Estimates for ideal, clean interfaces

ML-r²SCAN+rVV10 predicts that CrB4 (101) (Pnnm) on a GaAs (100) (F-43m) substrate (remark: this method failed a lab check: work of separation) has a work of separation of 1.9 J/m².
ML-r²SCAN+rVV10 predicts that P63/mmc Zr(10-11) on P63/mmc SrAgP(10-10) (remark: this method failed a lab check: work of separation) has a work of separation of 2.1 J/m².
ML-r²SCAN+rVV10 predicts that I41/amd ThCl4(100) on P21/c LaTaO4(001) has a work of separation of 0.3 J/m².
ML-r²SCAN+rVV10 predicts that Na (110) deposited on spinel-type MgGa2O4 (001) (remark: this method failed a lab check: a work of adhesion's change between two substrates) has a work of separation of 0.6 J/m².
ML-r²SCAN+rVV10 gives Sb (0001) (R-3m) on a CaZn2As2 (0001) (P-3m1) substrate (remark: this method failed a lab check: work of separation) a work of separation of 0.6 J/m².
ML-r²SCAN+rVV10 gives GeO2 (10-11) (P3121) on a GaSb (110) (F-43m) substrate a work of separation of 0.9 J/m².
ML-r²SCAN+rVV10 gives Ta2N (10-10) (P-31m) on a BaS (100) (Fm-3m) substrate (remark: this method failed a lab check: work of separation) a work of separation of 1.4 J/m².
ML-r²SCAN+rVV10 gives Fm-3m Co(100) on Fd-3m LaNi2(111) a work of separation of 2.9 J/m².
ML-r²SCAN+rVV10 gives CoPt (100) (P4/mmm) on a LaCuOS (001) (P4/nmm) substrate (remark: this method failed a lab check: work of separation) a work of separation of 2.6 J/m².
ML-r²SCAN+rVV10 predicts that YN (100) (Fm-3m) on a SrCl2 (111) (Fm-3m) substrate has a work of separation of 0.2 J/m².
ML-r²SCAN+rVV10 gives PtSe2 (0001) (P-3m1) on a La2Pd2O5 (100) (P42/m) substrate (remark: this method failed a lab check: work of separation) a work of separation of 0.5 J/m².
ML-r²SCAN+rVV10 gives I41md NbAs(001) on P4/mmm CuAu(101) a work of separation of 3.7 J/m².
ML-r²SCAN+rVV10 predicts that K2UO4 (001) (I4/mmm) on a Ca2PI (10-14) (R-3m) substrate has a work of separation of 0.7 J/m².
ML-r²SCAN+rVV10 gives Ta2Si (211) (I4/mcm) on a PaIr3 (111) (Pm-3m) substrate a work of separation of 4.4 J/m².
ML-r²SCAN+rVV10 gives Ag3Sn (001) (Pmmn) on a ScS (100) (Fm-3m) substrate a work of separation of 1 J/m².
ML-r²SCAN+rVV10 gives Be (0001) (P63/mmc) on an AlGaAs2 (100) (P-4m2) [zincblende (110)] substrate (remark: this method failed a lab check: work of separation) a work of separation of 1.4 J/m².